Surrogate-model predictions

[ML-predicted r2SCAN+rVV10] ErMg(110) [Pm-3m]/Ca2GeO4(010) [Pnma] interface (remark: this method failed a lab check: work of separation): work of separation = 1.47 J/m²
[ML-predicted r2SCAN+rVV10] Cmcm VB(001) on I4/mmm MoSi2(101): work of separation = 3.95 J/m²
[ML-predicted r2SCAN+rVV10] P63/mmc NiAs(10-10) on P42/mnm RuIn3(101) (remark: this method failed a lab check: work of separation): work of separation = 1.92 J/m²
[ML-predicted r2SCAN+rVV10] ScPd3(100) [Pm-3m]/ZrSe3(001) [P2_1/m] interface (remark: this method failed a lab check: work of separation): work of separation = 1.88 J/m²
[ML-predicted r2SCAN+rVV10] PdTe(10-10) [P6_3/mmc]/AgAlO2(10-10) [P6_3/mmc] interface (remark: this method failed a lab check: work of separation): work of separation = 0.45 J/m²
[ML-predicted r2SCAN+rVV10] CuAu3(110) [Pm-3m]/Nb2GaC(0001) [P6_3/mmc] interface: work of separation = 3.93 J/m²
[ML-predicted r2SCAN+rVV10] BaAgP(10-10) [P6_3/mmc]/InAs(100) [F-43m] interface: work of separation = 1.13 J/m²
[ML-predicted r2SCAN+rVV10] Cmcm Hf3AlN(021) on Im-3m Na(100): work of separation = 1.12 J/m²
[ML-predicted r2SCAN+rVV10] P4/mmm MnIr(101) on I41/amd YSi2(001): work of separation = 3.61 J/m²
[ML-predicted r2SCAN+rVV10] Co2B(101) [I4/mcm]/PtGe2(101) [Pnnm] interface: work of separation = 2.92 J/m²
[ML-predicted r2SCAN+rVV10] VB2(10-11) [P6/mmm]/Au(111) [Fm-3m] interface: work of separation = 2.25 J/m²
[ML-predicted r2SCAN+rVV10] Mg(10-11) [P6_3/mmc]/TaB2(10-11) [P6/mmm] interface: work of separation = 2.06 J/m²
[ML-predicted r2SCAN+rVV10] P63/mmc Hf2S(10-12) on P-3m1 CaZn2As2(10-11) (remark: this method failed a lab check: work of separation): work of separation = 1.95 J/m²
[ML-predicted r2SCAN+rVV10] YSi(010) [Cmcm]/CaGe2O5(100) [P-1] interface (remark: this method failed a lab check: work of separation): work of separation = 2.36 J/m²
[ML-predicted r2SCAN+rVV10] LaCuO3(11-20) [R-3c]/CuInS2(110) [I-42d] interface (remark: this method failed a lab check: work of separation): work of separation = 1.42 J/m²
[ML-predicted r2SCAN+rVV10] interface between Au(111) and MoC(10−11) (remark: this method has passed no lab check, and failed one on pairs that react): work of separation = 2.71 J/m²
[ML-predicted r2SCAN+rVV10] Ta2N(0001) [P-31m]/CaSnO3(0001) [R-3] interface (remark: this method failed a lab check: work of separation): work of separation = 2.49 J/m²
[ML-predicted r2SCAN+rVV10] P63/mmc Zr(10-10) on P6/mmm NbB2(0001): work of separation = 7.3 J/m²
[ML-predicted r2SCAN+rVV10] InGaAs2(100) [P-4m2] [zincblende (110)]/Mg3Sb2(0001) [P-3m1] interface: work of separation = 0.9 J/m²
[ML-predicted r2SCAN+rVV10] Pm-3m HoHg(111) on Im-3m Li(110): work of separation = 1.59 J/m²
[ML-predicted r2SCAN+rVV10] ZrS(001) [P4/nmm]/AgIn5Se8(001) [P-42m] interface (remark: this method failed a lab check: work of separation): work of separation = 0.44 J/m²
[ML-predicted r2SCAN+rVV10] Ba2BiSbO6(11-20) [R-3]/GaF3(10-14) [R-3c] interface: work of separation = 1.73 J/m²
[ML-predicted r2SCAN+rVV10] Pt3Sn(111) on TiB(101) (FeB structure) (remark: this method has passed no lab check, and failed one on pairs that react): work of separation = 3.63 J/m²
[ML-predicted r2SCAN+rVV10] TaTe4(100) [P4/mcc]/Ca3SnO(110) [Pm-3m] interface (remark: this method failed a lab check: work of separation): work of separation = 1.1 J/m²